ML estimates

crystal, functional, remark, conduction offset (film less substrate) [eV]
"hexagonal PbI₂(0001) [4H polytype]/cubic GaAs(111)B interface, fit 3", ML-r2SCAN+rVV10 with HSE06 band edges, -, -1.48
cubic In₂O₃(100)/rhombohedral RbTmO₂(101̄4) interface, ML-r2SCAN+rVV10 with HSE06 band edges, 4f levels left out, -3.45
cubic RuSi(100)/polar orthorhombic ZrO₂(100) interface, ML-r2SCAN+rVV10 with HSE06 band edges, -, -1.12
t-ZrO₂(001)/tetragonal LuPO₄(110) interface, ML-r2SCAN+rVV10 with HSE06 band edges, -, -2.25
rhombohedral LaAlO₃(011̄2)/SiO₂(110) (I4̄2d) interface, ML-r2SCAN+rVV10 with HSE06 band edges, -, 0.15
trigonal GeO₂(011̄1)/monoclinic HgCdO₂(100) interface, ML-r2SCAN+rVV10 with HSE06 band edges, -, 1.43
"cubic Na₂S(111)/cubic Ge(100) interface, fit 3", ML-r2SCAN+rVV10 with HSE06 band edges, -, 0.50
tetragonal CdSnP₂(110)/orthorhombic Zn₂SnO₄(001) [spinel (100)] interface, ML-r2SCAN+rVV10 with HSE06 band edges, -, 0.26
Cmce KO(110) on P-4m2 HgCdTe2(100) [zincblende (110)], ML-r2SCAN+rVV10 with HSE06 band edges, -, 3.13
trigonal La₂O₂Se(0001)/trigonal SrMg₂Bi₂(0001) interface, ML-r2SCAN+rVV10 with HSE06 band edges, -, 0.26
P42/mnm TiO2(110) on P42/mmc PtS(100), ML-r2SCAN+rVV10 with HSE06 band edges, -, -0.62
rhombohedral RbSmS₂(0001)/cubic Cs₂TeCl₆(111) interface, ML-r2SCAN+rVV10 with HSE06 band edges, 4f levels left out, 2.39
"Pnma YAlO3(001) on Fm-3m RbF(100), fit 2", ML-r2SCAN+rVV10 with HSE06 band edges, -, 2.47
pyrite-type PtAs₂(110)/trigonal Te(101̄0) interface, ML-r2SCAN+rVV10 with HSE06 band edges, -, -0.10
R3m KNO3(11-20) on F-43m NbRuSb(110), ML-r2SCAN+rVV10 with HSE06 band edges, -, 0.08
orthorhombic RuP₂(010)/cubic ZnTe(110) interface, ML-r2SCAN+rVV10 with HSE06 band edges, -, -1.27
"monoclinic AlGa₃N₄(010) [wurtzite (11-20)]/cubic SiGe(110) interface, fit 2", ML-r2SCAN+rVV10 with HSE06 band edges, -, 0.48
"cubic ZnGa₂O₄(111)/trigonal La₂O₃(011̄1) interface, fit 2", ML-r2SCAN+rVV10 with HSE06 band edges, -, -1.34
hexagonal AcBr₃(101̄0)/trigonal Se(101̄0) interface, ML-r2SCAN+rVV10 with HSE06 band edges, -, 1.41
"γ-Mg₂GeO₄(110)/tetragonal CuGaSe₂(101) interface, fit 2", ML-r2SCAN+rVV10 with HSE06 band edges, -, 0.79
orthorhombic RuGa₂(001)/high-temperature BaSiO₃(001) interface, ML-r2SCAN+rVV10 with HSE06 band edges, -, -1.52
Pnma GdGaO3(100) on P-3m1 SrZn2As2(0001), ML-r2SCAN+rVV10 with HSE06 band edges, 4f levels left out, 0.86
monoclinic LaTaO₄(100)/trigonal SnS₂(0001) interface, ML-r2SCAN+rVV10 with HSE06 band edges, -, 3.12
orthorhombic InI(001)/B1 MgO(100) interface, ML-r2SCAN+rVV10 with HSE06 band edges, -, -3.53
cubic ZnTe(110)/monoclinic Bi₂Se₃O₁₀(100) interface, ML-r2SCAN+rVV10 with HSE06 band edges, -, 0.57
tetragonal ZnF₂(101)/orthorhombic Ba₂PdF₆(100) interface, ML-r2SCAN+rVV10 with HSE06 band edges, -, 0.63
"P2/c ZnWO4(110) on P-4m2 Si3Ge(110) [diamond structure (100)], fit 2", ML-r2SCAN+rVV10 with HSE06 band edges, -, 0.01
Fm-3m CrN(100) on Fm-3m ZrO2(110), ML-r2SCAN+rVV10 with HSE06 band edges, -, -0.98
cubic ZnS(100)/tetragonal Bi₂OS₂(001) interface, ML-r2SCAN+rVV10 with HSE06 band edges, -, 2.35
R-3m SmSI(0001) on F-43m LiZnP(110), ML-r2SCAN+rVV10 with HSE06 band edges, 4f levels left out, -1.04
Fm-3m HgF2(110) on P3121 Se(10-10), ML-r2SCAN+rVV10 with HSE06 band edges, -, -1.06
cubic Xe(100)/rhombohedral Al₄C₃(0001) interface, ML-r2SCAN+rVV10 with HSE06 band edges, -, 1.33